Surrogate-model predictions

Q: What does surrogate HSE06 give for a pair made of substitutional Ga on the N site and an interstitial H atom in h-BN (remark: shallow levels aren't counted)?
A: The (0/-) defect level above the top of the valence band is 3.12 eV.

Task: estimate the ML-estimated HSE06 result for N on O's site next to interstitial Cu in monoclinic ZrO2 (P21/c) (remark: shallow levels aren't counted).
Answer: (4+/+) defect level above the top of the valence band 1.37 eV

Task: estimate the ML-predicted HSE06 result for Cd on Ga's site next to Mg on Ga's site in beta-Ga2O3 (C2/m) (remark: shallow levels aren't counted).
Answer: (+/0) defect level above the top of the valence band 0.56 eV

Q: What does ML-HSE06 give for a pair made of substitutional Ag on the Si site and an O vacancy in zircon-type HfSiO$_{4}$ (remark: shallow levels aren't counted)?
A: The (+/0) defect level above the top of the valence band is 1.54 eV.